Machine-learning estimates for known or invented materials

Within ML-r2SCAN+U+rVV10, monoclinic RbZnMnCl5 [No. 15] is found to have a predicted energy gap of 4.36 eV.
Within ML-r2SCAN+rVV10, a-Ti0.82Hf0.18Ox (remark: a learned potential made the glass) is found to have a density of 5.04 g/cm3.
Within ML-r2SCAN+rVV10, cubic Al4Sb3As [No. 215] is found to have a mean linear CTE at 300 K of 4.5 10⁻⁶/K.
Ca4V2O9 [Cm] was studied in ML-r2SCAN, where its predicted energy gap equals 3.01 eV.
triclinic H33C13S2N7O11 [No. 2] was studied in ML-r2SCAN, quasi-harmonic to first order, where its α_V/3 at 300 K (r2SCAN) equals 21.2 10⁻⁶/K.
Within ML-r2SCAN, an isolated Ir impurity in alpha-Cr is found to have an enthalpy of dissolution of the solute from its elemental form of 0.01 eV.
Within ML-HSE06 + SOC, In0.125Ga0.875As/GaAs0.9375P0.0625 on GaAs(001) (remark: this method failed a lab check) is found to have a valence-band edge of the first layer above that of the second layer of 0.08 eV.
a-C0.7B0.21N0.09 (2.093 g/cc) was studied in ML-r2SCAN+rVV10 (remark: a learned potential made the glass), where its formation energy E_f equals 0.28 eV/atom.
As on S's site in SiS2 [P-3m1] was studied in an ML model of the study of a defect (r2SCAN+rVV10, against HSE06's band edges) (remark: further charges may be stable), where its formation energy of the defect with the Fermi level at mid-gap, under growth conditions that favour it equals 1.55 eV.
Within an ML model of a dielectric-dependent hybrid + SOC, the junction between SrZr0.75Hf0.25O3 and LaAl0.5Y0.5O3, pseudomorphic on SrZrO3(001) (remark: this method failed a lab check) is found to have a valence-band edge of the first layer above that of the second layer of -0.50 eV.
Within ML-r2SCAN, the tetragonal ScZr2Ag (210) surface [No. 99] is found to have a r2SCAN-calculated adsorption energy E_ads for NH3 of -1.21 eV.
A substitutional W impurity at the Si site in tetragonal Be2SiO4 [No. 121] was studied in ML-DD-RSH-CAM (remark: further charges may be stable), where its (1+/0) defect level above the top of the valence band equals 6.04 eV.
amorphous As63Y37 oxynitride with 19% N was studied in an ML model of a learned potential, where its density equals 4.59 g/cm3.
I-42d CuAlTe2(110) on C2/m HgCdO2(11-1) was studied in ML-r2SCAN+rVV10 with HSE06 band edges, where its valence-band edge of the film above that of the substrate equals 1.48 eV.
Within ML-r2SCAN+rVV10 with HSE06 band edges, a MAX-phase V2GaC(10-10)/trigonal MgBe2N2(0001) Schottky contact (remark: this method failed a lab check) is found to have an electron barrier height of 3.38 eV.
the Pd/Si(001) interface, with Ag segregated at the interface was studied in ML-r2SCAN, where its interfacial energy equals -3.24 J/m^2.
Within ML-HSE06 + SOC, the junction between GaAs and Al0.25Ga0.75P0.5Sb0.5, pseudomorphic on In0.25Ga0.75P(110) (remark: this method failed a lab check) is found to have a conduction-band edge of the second layer above that of the first layer of -0.20 eV.
Within ML-r2SCAN, the rhombohedral Rb2ZnPu3O12 (0001) surface [No. 166] (from the bulk band edges) is found to have an ionisation energy of 5.13 eV.
triclinic Mn8Al4O11 [No. 1] was studied in ML-HSE06, on the structure from r2SCAN+U+rVV10, where its high-frequency dielectric constant equals 4.78.
Within ML-HSE06 + SOC, the junction between GaPSb (Sb fraction 0.8125) and InAs, pseudomorphic on AlSb(001) (remark: this method failed a lab check) is found to have a conduction-band edge of the second layer above that of the first layer of -0.67 eV.
Within ML-r2SCAN, tetragonal MgGe [No. 123] is found to have a ρ(300 K) of 10.9 uOhm cm.
a-Si0.73Lu0.27O1.87 was studied in ML-r2SCAN with HSE06's shift (remark: a learned potential made the glass; this method failed a lab check), where its predicted E_g (Tauc) equals 6.43 eV.
Within ML-HSE06, the (10-2) surface of Bi2Tl4S9 [P21/m] (from the bulk band edges) is found to have an ionisation energy of 5.30 eV.
tetragonal BaTiO3(110) on top of orthorhombic ScAlO3(001) was studied in ML-r2SCAN+rVV10 with HSE06 band edges, where its valence-band edge of the film above that of the substrate equals -0.18 eV.
Within ML-r2SCAN, SrCaLa2Si2 [P-3m1] is found to have a bare plasma frequency ω_pl of 1.70 eV.
orthorhombic RbO(011) on top of 3R-CuCrO2(1-102) was studied in ML-r2SCAN+rVV10 with HSE06 band edges, where its valence-band edge of the film above that of the substrate equals 1.36 eV.
Within ML-r2SCAN, the trigonal V36Au12C25 (0001) surface [No. 157] is found to have a work function φ of 4.58 eV.
Within ML-PBEsol + SOC, Sn3Zn [Pm-3m] is found to have a ρ(300 K) of 12.8 uOhm cm.
Within ML-r2SCAN+rVV10, triclinic C13H12ZnN8 [No. 2] is found to have a predicted energy gap of 3.69 eV.
Within ML-HSE06, C20H15AuNi2Sn [C2/c] is found to have a predicted energy gap of 2.88 eV.
Ta2Ni on Si(110) was studied in ML-r2SCAN with HSE06 band edges (remark: this method failed a lab check), where its electron barrier height equals 0.49 eV.
the cubic K3BiS3 (100) surface [No. 198] was studied in ML-r2SCAN, where its surface energy γ equals 0.24 J/m^2.